Machine-learning estimates, not calculations

formula	functional	work of separation W_sep [J/m^2]
hexagonal MoTe2(0001) on an orthorhombic FeSe2(101) substrate	ML-r2SCAN+rVV10	0.4